Estimates for ideal, clean interfaces

Compound & Functional & Remark & W_sep [J m-2] \\
\hline
Cmc21 WP2(111) deposited on R-3m RbHoS2(11-20) & estimated r2SCAN+rVV10 & this method failed a lab check: work of separation & 1.1 \\
P6/mmm BaAg5(11-21) deposited on P-421m BaSe3(001) & estimated r2SCAN+rVV10 & this method failed a lab check: work of separation & 1.6 \\
Fm-3m Rh(100) deposited on Fm-3m Tl2PtCl6(100) & estimated r2SCAN+rVV10 & this method failed a lab check: work of separation & 1 \\
P-6m2 WC(10-10) on P63/mmc Ti(10-10) & estimated r2SCAN+rVV10 & - & 6 \\